Crystal	Space group	System	Functional	Result
Pd2AuGa6	Pca21	(010) slab	ML-RPBE	adsorption energy of H by RPBE 0.12 eV
Fr2AlF5	Pnma	-	ML-HSE	predicted band gap 8.19 eV